Approximate values: calculated results with some random noise added.

The value we adopt for the approximate HSE06 (Ansatz, on a learned potential's structure, mesh ang: 32) segregation energy per point defect of a Σ5(210) grain boundary in Cu with S in hole 1 is about -0.9 eV.
Here the segregation energy per point defect for a co-doped Σ3(112) W grain boundary in a 3-fold cell, with interstice 1 occupied by F, interstice 3 by Si and the tight-site W atom replaced by S is given by approximate r²SCAN (Ansatz, on a learned potential's structure, mesh ang: 24) as about 0.1 eV.
What does approximate r²SCAN (Ansatz, on a learned potential's structure, mesh ang: 32) give for the segregation energy per point defect of a Σ9(221) grain boundary in Mo, second form, with its roomy atom taken out? -3.06 eV.
Estimated segregation energy per point defect for the Cu Σ5(210) GB with C inserted into cavity 1 (approximate r2SCAN): -0.57 eV.
In approximate r²SCAN (Ansatz, relaxing), the segregation energy per point defect associated with a Σ5(310) grain boundary in Cu with C in hole 1 and C in hole 3 and C for its roomy atom, in a 2-fold cell is -1.00 eV.
For the segregation energy per point defect of the P-doped W Σ13(510) GB (interstitial site 1), approximate r²SCAN (Ansatz, on a learned potential's structure, mesh ang: 32) yields about -2.9 eV.
The entry for the C-decorated Σ3(111) boundary in Mo (interstitial position 1, 2× supercell) records the approximate LDA (VASP, on a learned potential's structure, mesh ang: 32) segregation energy per point defect as about -2.4 eV.
If approximate r²SCAN (Ansatz, relaxing) is used for a Σ3(112) copper grain boundary containing an open-site vacancy, the resulting segregation energy per point defect is about -1.28 eV.
Note that the approximate r2SCAN segregation energy per point defect for the S-doped Ru (10-12) grain boundary (dopant at interstitial position 2, cell enlarged 2-fold) is about -1.4 eV.
